# Output of a DFT surrogate for possibly hypothetical materials

ML-r2SCAN run on beryllium gallium carbide (Be3GaC) (Cmcm), (010) slab finished: work function = 4.4 eV